amorphous TiO$_2$-La$_2$O$_3$-WO$_3$ (molar ratio 61.7:23.5:14.8) | ML-DFT-r2SCAN (remark: a learned potential made the glass) | zero-frequency dielectric constant: 24.1
Zr3RhO (Cmcm) | ML-DFT-r2SCAN | predicted band gap: 0.00 eV
C11H17N5S2 (Pmmn) | ML-DFT-r2SCAN | optical dielectric constant: 2.92
K$_2$PdTe$_2$ (potassium palladium telluride) (Immm) | ML-DD-RSH-CAM with spin-orbit coupling | predicted band gap: 1.47 eV
SnAs (Fm-3m), (100) surface | ML-DFT-r2SCAN | work function: 4.40 eV
amorphous SnO$_2$-B$_2$O$_3$-Y$_2$O$_3$ (molar ratio 74.2:20.1:5.7) | ML-r²SCAN+rVV10 (remark: a learned potential made the glass) | E: 106 GPa
Hf-Zn-Cu-Ir compound Hf$_2$ZnCuIr$_2$ (P4$_2$/mmc) | ML-DFT-r2SCAN | modulus of rigidity (G): 57 GPa
interface between NiZn and ZnSe(001) | ML-r²SCAN with HSE06 band edges (remark: this method failed a lab check) | barrier height Φ$_{Bn}$: 1.03 eV
Hf8Si (P-3m1) | ML-DFT-r2SCAN | E$_{form}$: -0.11 eV/atom
amorphous Bi$_2$O$_3$-Al$_2$O$_3$-La$_2$O$_3$ (28 mol% Al$_2$O$_3$ and 8 mol% La$_2$O$_3$, balance Bi$_2$O$_3$) | ML-r²SCAN+rVV10 (remark: a learned potential made the glass) | formation energy per atom (E$_{form}$): -2.02 eV/atom
As$_4$Mg$_3$Sb$_2$ (C2/c) | ML-r²SCAN+rVV10 | modulus of rigidity (G): 23.3 GPa
MgTa$_2$S$_4$ (magnesium tantalum sulfide) (Pnnm) | ML-DFT-r2SCAN | average linear thermal expansivity at T = 300 K: 8.1 ppm/K